Surrogate-model predictions for known or invented materials (not first-principles results)

Formula, Functional, Remark, Ideal work of separation (W_sep) [J/m2]
Cu2ZnGeS4 (001) with an Y2SiO5 (11-1) overlayer, ML-r²SCAN+rVV10, this method failed a lab check, 0.84
ZnF2 (100) with an YNiBi (110) overlayer, ML-r²SCAN+rVV10, this method failed a lab check, 1.41
Pm-3m PaIr3(110) on Immm V3B4(001), ML-r²SCAN+rVV10, this method failed a lab check, 5.68
Pm-3m LaMg(100) on P-3m1 La2O2S(0001), ML-r²SCAN+rVV10, this method failed a lab check, 1.12
tetragonal ZrO2 (001) with a V6Si5 (110) overlayer, ML-r²SCAN+rVV10, this method failed a lab check, 1.70
P-3m1 PtTe2(0001) on C2/m Ni3Sn4(20-1), ML-r²SCAN+rVV10, this method failed a lab check, 1.02
"Pm-3m SrMg(110) on Fm-3m CdF2(110), fit 2", ML-r²SCAN+rVV10, this method failed a lab check, 2.90
cubic ZnS (110) with a BaZnO2 (10-10) overlayer, ML-r²SCAN+rVV10, this method failed a lab check, 1.25
Ca3WO6 (10-1) with a ZnO (10-10) overlayer, ML-r²SCAN+rVV10, this method failed a lab check, 1.69
SiSe2 (100) with a TaAs2 (100) overlayer, ML-r²SCAN+rVV10, this method failed a lab check, 0.34
Co2AlSi2 (0001) with a CrB (010) overlayer, ML-r²SCAN+rVV10, this method failed a lab check, 4.40
Fm-3m BaF2(111) on Im-3m Li(100), ML-r²SCAN+rVV10, this method failed a lab check, 0.65